1. SnGe2Si [I-42d]: ML-DFT-r2SCAN vibrational free energy (50 K) 37.5 meV/atom
2. PtCu₂Zn [I4̄m2]: ML-DFT-r2SCAN lowest plasma frequency 6.54 eV